Throughout this document, values are a machine-learned model's estimates of what the named functional would produce, not calculations or measurements. Some random noise has been added.

This section concerns a layer of Li(110) on a substrate of TaN-ended Ta2N(-12-11) (ε-Fe2N structure) with a sheet density of 9.8e14 Si atoms per cm² sandwiched between them (remark: this method has passed no lab check, and failed one on pairs that react), whose relaxed separation work in ML-predicted r2SCAN+rVV10 is about 2.3 J/m².
The table lists the ML-predicted r2SCAN+rVV10 work of separation (relaxed separated slabs minus the joined interface, per unit area, with the impurity on its preferred side) for the interface between Sn(100) and NbN(001) (rock salt structure) containing 1.30 ML of B (remark: this method has passed no lab check, and failed one on pairs that react) as 1.9 J/m2.
Q: What is the ML-predicted r2SCAN relaxed separation work for the Sn(100)/PtSi(111) (MnP structure) interface with 0.43 ML of Cl (remark: not checked against measurements)? A: 0.5 J/m2.
ML-predicted r2SCAN relaxed interfacial work of separation for the Al(001)/aluminium diboride-type MgB2(10-11) stack with 7.4e14 atoms/cm² of B between the layers (remark: not checked against measurements): 1.9 J/m2.
In this work, the work of separation (relaxed, with the impurity staying on whichever surface gives the lower energy) for Mo(110) bonded to Mo2N(001) (anti-anatase structure) with Cr at 12.0 atoms per nm² in between (remark: this method has passed no lab check, and failed one on pairs that react) at the ML-predicted r2SCAN+rVV10 level is about 4.93 J/m2.
